Q: What does ML-r2SCAN give for Rh₇Ni₃In₆Sm₃La₄ (#8)?
A: The bulk elastic modulus is 93 GPa.

Q: What does ML-r2SCAN give for the (211) surface of Sc2CaGa2 (P4/mbm)?
A: The surface formation energy is 1.11 J/m2.

Q: What does ML-r2SCAN+rVV10 give for NbSrCsSe₄ (#11)?
A: The bulk elastic modulus is 19.0 GPa.

Task: estimate the ML-HSE06 + spin-orbit coupling result for the junction between CdTe₀.₂₅S₀.₇₅ and In₀.₈₇₅Al₀.₁₂₅As₀.₅₆₂₅P₀.₄₃₇₅, (001) orientation, at the in-plane lattice constant of Al₀.₆₂₅Ga₀.₃₇₅Sb (remark: this method failed a lab check).
Answer: valence band offset Ev(CdS₀.₇₅Te₀.₂₅) − Ev(In₀.₈₇₅Al₀.₁₂₅As₀.₅₆₂₅P₀.₄₃₇₅) -0.52 eV

Task: estimate the ML-RPBE result for the (103) surface of KTi12Se16 (P-1).
Answer: RPBE-calculated adsorption energy E_ads for CO -1.21 eV

Task: estimate the ML-r2SCAN+rVV10 result for BaAgIrSiTe4 (C2).
Answer: effective mass of a hole (m*h) 0.52 m0

Task: estimate the ML-r2SCAN+rVV10 result for amorphous GeSbSe (atomic ratio Ge:Sb:Se = 16:46:38) (remark: a learned potential made the glass).
Answer: Young modulus 26.6 GPa

Task: estimate the ML-r2SCAN result for the (123) surface plane of Mg₇Ca₆F₂₆ (#71).
Answer: valence band maximum below the vacuum level 8.48 eV

Task: estimate the ML-HSE06 result for CdZn2Be2Te5 (I-42d).
Answer: ΔEf -0.53 eV per atom

Task: estimate the ML-r2SCAN result for amorphous Ti₁₈.₈Mg₁₀.₃Al₉.₂O₆₁.₇ (remark: a learned potential made the glass).
Answer: static relative permittivity εr 17.7

Task: estimate the ML model of a learned potential result for amorphous GaAsSeS (atomic ratio Ga:As:Se:S = 14:28:10:48).
Answer: mass density 3.44 g/cc

Task: estimate the ML-r2SCAN result for GaZnAu₂Ba (#119).
Answer: resistivity ρ at 300 K 37.9 μΩ·cm

Q: What does ML-HSE06 + spin-orbit coupling give for the junction between Al₀.₆₈₇₅In₀.₃₁₂₅P and In₀.₃₇₅Al₀.₆₂₅As₀.₆₈₇₅Sb₀.₃₁₂₅, (001) orientation, at the in-plane lattice constant of In₀.₃₅Ga₀.₆₅As (remark: this method failed a lab check)?
A: The conduction band offset Ec(In₀.₃₇₅Al₀.₆₂₅As₀.₆₈₇₅Sb₀.₃₁₂₅) − Ec(In₀.₃₁₂₅Al₀.₆₈₇₅P) is 0.36 eV.

Q: What does ML-HSE06 + spin-orbit coupling give for the junction between HgO and Mg₀.₃₇₅Cd₀.₀₆₂₅Zn₀.₅₆₂₅O, (0001) orientation, at the in-plane lattice constant of In₀.₃₁₂₅Ga₀.₆₈₇₅N (remark: this method failed a lab check)?
A: The conduction band offset Ec(Mg₀.₃₇₅Cd₀.₀₆₂₅Zn₀.₅₆₂₅O) − Ec(HgO) is 1.23 eV.

Task: estimate the ML-r2SCAN+rVV10 result for SnGa₂BaS₆ (#15).
Answer: effective mass of electrons 0.32 m0

Q: What does ML-r2SCAN+D3 give for amorphous GeSbTeS (atomic ratio Ge:Sb:Te:S = 29:17:43:11) (remark: a learned potential made the glass)?
A: The ΔEf is -0.01 eV per atom.

Q: What does an ML model of a dielectric-dependent hybrid + spin-orbit coupling give for the junction between β-Ga₀.₅Al₁.₅O₃ and β-Al₀.₂₅In₀.₂₅Ga₁.₅O₃, (001) orientation, at the in-plane lattice constant of β-Al₀.₅Ga₁.₅O₃ (remark: this method failed a lab check)?
A: The valence band offset Ev(β-Al₁.₅Ga₀.₅O₃) − Ev(β-Al₀.₂₅In₀.₂₅Ga₁.₅O₃) is -0.33 eV.

Task: estimate the ML-r2SCAN with HSE06 band edges result for LaPd₃/Si(001), with interfacial Y (remark: this method failed a lab check).
Answer: n-SBH 0.42 eV

Q: What does ML-r2SCAN+rVV10 give for Im-3m Li(100) on Cmcm Ta3N5(001) (remark: this method failed a lab check)?
A: The work of separation W_sep is 2.49 J/m2.

Task: estimate the ML-r2SCAN result for amorphous Y₂₉.₅Hf₆.₇Zn₃.₁O₆₀.₇ (remark: a learned potential made the glass).
Answer: static relative permittivity εr 18.9

Q: What does ML-r2SCAN give for largely disordered Nb₃La on top of a-Al₂O₃, interfacial oxygen 7 nm⁻² (remark: a learned potential made the glass; this method failed a lab check)?
A: The gate electrode EWF is 3.18 eV.

Task: estimate the ML-r2SCAN+U result for VInNi3S3O16 (R3).
Answer: effective mass of electrons 16.7 m0

Task: estimate the ML-r2SCAN result for the a-SiO₂/a-HfO₂ interface with B–Ca oxide interlayer (cation ratio 50:50) (remark: a learned potential made the glass; this method failed a lab check; the HfO2 is largely crystalline).
Answer: Vth shift -0.605 V

Q: What does ML-r2SCAN+rVV10 give for SnGeSb₂Te₅ (#63) (remark: without LO-TO splitting)?
A: The ω_max(Γ) is 186 cm^-1.